Provenance: each value below was estimated by a machine-learned model emulating the named method, and none was calculated or measured. Some random noise has been added.

For the RuAl(110)/YAlO3(100) stack with 0.67 ML of F between the layers (remark: not checked against measurements), the relaxed film-substrate work of separation at the ML-r2SCAN level of theory is 1.06 J m-2.
Based on ML-HSE06, the E_bind (neutral defects, positive if bound) for Ru on Ge's site next to Ta on Ge's site in diamond-cubic Ge (Fd-3m) is estimated at 2.0 eV.
ML-r2SCAN relaxed work of separation (impurity left on the energetically preferred surface) for Ag(001) on TaSi2(11-21) with 1.3e15 atoms/cm² of S where the two meet (remark: not checked against measurements): 0.6 J m-2.
Method: ML-r2SCAN; property: segregation energy per atom (most stable interface position minus a position inside the semiconductor); structure: an interface between Pt2Si and Si(111) containing interstitial Au (remark: an idealized interface); value: about -1.40 eV.
ML-HSE06 puts the association energy (neutral pair from neutral constituents, positive = bound) for Pt at the Zn position next to Y at the Zn position in wurtzite zinc oxide at about 1.3 eV.
In this work, the relaxed work of separation for Sr-terminated SrZrO3(101) covered first with F at a coverage of 3/4 ML and then with Cu(111) (remark: not checked against measurements) at the ML-r2SCAN level is about 1.4 J m-2.
The ML-r2SCAN functional places the dopant segregation energy for a single Co interstitial at the TiNi2Ga (relaxed from COD 1522461)/SiGe(001) interface (remark: an idealized interface) at -2.21 eV.
For Os(0001) deposited over 2.7e14 atoms/cm² of O on ReB2(11-20) (remark: this method has passed no lab check, and failed one on pairs that react), the ML-r2SCAN+rVV10 work of separation (relaxed separated slabs minus the joined interface, per unit area, with the impurity on its preferred side) is 4.41 J m-2.
We consider the Au_i defect at the interface between HfTiO4 and Si(001) (remark: an idealized interface; a learned potential made the glass), for which the ML-r2SCAN interfacial dopant segregation energy is about -0.9 eV.
In this work, the relaxed work of separation (impurity left on the energetically preferred surface) for a layer of Ru(0001) on a substrate of SrO(110) with P at an areal density of 4.5 nm^-2 sandwiched between them (remark: this method failed a lab check: a work of adhesion's change between two substrates) at the ML-r2SCAN+rVV10 level is 2.07 J m-2.
Method: ML-r2SCAN+rVV10; property: work of separation; structure: the Pt(001)/GaPO4(01-12) junction incorporating H at a dose of 1.3e15 cm^-2 (remark: this method failed a lab check: a work of adhesion's change between two substrates); value: about 0.77 J m-2.
The ML-HSE06 binding energy Eb (neutral defects, positive if bound) for the Sr–Al complex (Sr_C–Al_i) in carbon (C) (Fd-3m) is 6.5 eV.
Turning to an interstitial Pt atom at the plane of contact between Nb3Au and SiGe(001) (remark: an idealized interface), the ML-r2SCAN dopant segregation energy (positive if the dopant prefers the semiconductor interior to every interface site) amounts to -2.5 eV.
Density functional theory with ML-r2SCAN+rVV10 puts the work of separation after relaxation for the Pt(001)/tetragonal zirconia-type HfO2(101) stack with O at a coverage of 0.90 ML between the layers (remark: this method failed a lab check: a work of adhesion's change between two substrates) at 1.58 J m-2.
The binding energy for neutral pair from neutral constituents (positive means attraction) that ML-HSE06 assigns to the As_Si–P_Si center in zincblende Si0.5Ge0.5 (F-43m, ordered alloy) is about 0.3 eV.
The separation energy per unit area (after relaxation, impurity kept on the side that minimizes the energy) for Ni(001) deposited over Zr impurities at 1.9e14 cm⁻² on N-terminated ε-TaN-type TaN(11-21) (remark: not checked against measurements), according to ML-r2SCAN, is about 3.44 J m-2.
